Approximate values from a learned model for possibly hypothetical materials (not first-principles results)

## orthorhombic hafnium strontium germanide (HfSrGe) (Cmcm, No. 63)
ML-DFT-r2SCAN results
elastic constant (C66): 31.2 GPa

## tetragonal Zr4RhIr intermetallic (I422, No. 97)
ML-DFT-r2SCAN results
elastic constant (C66): 26.2 GPa

## monoclinic Sr6TeSe5 (C2/m, No. 12)
ML-r2SCAN+rVV10 results
elastic constant (C66): 29.0 GPa

## monoclinic GeV2O6 (C2/m, No. 12)
ML-DFT-r2SCAN results
elastic constant (C66): 104.8 GPa

## tetragonal ZrAu4Zn5 intermetallic (P4/mmm, No. 123)
ML-DFT-r2SCAN results
elastic constant (C66): 48.5 GPa

## tetragonal yttrium titanium antimonide (YTiSb) (I4/mmm, No. 139)
ML-DFT-r2SCAN results
elastic constant (C66): 76.6 GPa

## tetragonal K4UO2(PO4)2 (P4_2/nmc, No. 137)
ML-DFT-r2SCAN results
elastic constant (C66): 22.3 GPa

## AgLa(CO3)2 (C2/c)
ML-DFT-r2SCAN results
elastic constant (C66): 22.4 GPa

## HfTiSi6 (P4/mmm)
ML-DFT-r2SCAN results
elastic constant (C66): 131.0 GPa

## orthorhombic K2BaCu(BrO2)6 (Fmmm, No. 69)
ML-DFT-r2SCAN results
elastic constant (C66): 12.4 GPa

## monoclinic hafnium niobium aluminum germanide (Hf3Nb2Al3Ge4) (C2/m, No. 12)
ML-DFT-r2SCAN results
elastic constant (C66): 108.3 GPa

## tetragonal barium gadolinium lead oxide (BaGd2PbO5) (P4/mbm, No. 127)
ML-DFT-r2SCAN results
elastic constant (C66): 56.9 GPa

## RbAu2TaSe4 (Ama2)
ML-r2SCAN+rVV10 results
elastic constant (C66): 7.5 GPa

## Y15Nb2AgRh12 (P4/mmm)
ML-DFT-r2SCAN results
elastic constant (C66): 35.9 GPa

## tetragonal VCu6Zn intermetallic (P4/mmm, No. 123)
ML-DFT-r2SCAN results
elastic constant (C66): 61.4 GPa

## triclinic CuO5Ca2H5I (P-1, No. 2)
ML-r2SCAN+rVV10 results
elastic constant (C66): 25.1 GPa

## orthorhombic Ge3NiO4 (Pmmm, No. 47)
ML-DFT-r2SCAN results
elastic constant (C66): 38.4 GPa

## orthorhombic Sr2NiIn3 intermetallic (Fmmm, No. 69)
ML-DFT-r2SCAN results
elastic constant (C66): 23.3 GPa

## monoclinic Ba2InCo2Cu intermetallic (C2/m, No. 12)
ML-DFT-r2SCAN results
elastic constant (C66): 15.2 GPa

## tetragonal tantalum zirconium germanide (Ta4ZrGe) (I422, No. 97)
ML-DFT-r2SCAN results
elastic constant (C66): 98.4 GPa

## tetragonal ScRh2Zn intermetallic (P4/mmm, No. 123)
ML-DFT-r2SCAN results
elastic constant (C66): 83.2 GPa

## Ti2NbGe (P4/mmm)
ML-DFT-r2SCAN results
elastic constant (C66): 82.3 GPa

## PtZn2 (Cmcm)
ML-DFT-r2SCAN results
elastic constant (C66): 64.2 GPa

## tetragonal FeMnOC (P4/nmm, No. 129)
ML-DFT-r2SCAN results
elastic constant (C66): 96.5 GPa

## monoclinic Cs6K5Rb4Al5As10 (Pm, No. 6)
ML-r2SCAN+rVV10 results
elastic constant (C66): 9.1 GPa

## Ti2MnB2 (P4/mbm)
ML-DFT-r2SCAN results
elastic constant (C66): 200.9 GPa

## orthorhombic BiP2F5 (Immm, No. 71)
ML-r2SCAN+rVV10 results
elastic constant (C66): 12.1 GPa

## orthorhombic barium strontium hafnium selenide (BaSrHf2Se6) (Pnma, No. 62)
ML-DFT-r2SCAN results
elastic constant (C66): 32.7 GPa

## tetragonal NiSc8 intermetallic (I4/mmm, No. 139)
ML-DFT-r2SCAN results
elastic constant (C66): 19.7 GPa

## monoclinic manganese aluminum oxide (MnAl3O6) (C2/m, No. 12)
ML-r2SCAN+U results
elastic constant (C66): 104.1 GPa

## monoclinic SrCaP3O2N5 (P2_1/c, No. 14)
ML-DFT-r2SCAN results
elastic constant (C66): 60.4 GPa

## tetragonal Sc8NSb5 (I-4, No. 82)
ML-DFT-r2SCAN results
elastic constant (C66): 41.9 GPa